Surrogate-model predictions

We ran ML-estimated HSE06 on selenium incorporated on the oxygen sublattice paired with rhenium incorporated on the gallium sublattice in beta-Ga<sub>2</sub>O<sub>3</sub> (C2/m, no. 12) (remark: shallow levels aren't counted) and found that its (5+/4+) charge transition level above the VBM is 0.72 eV.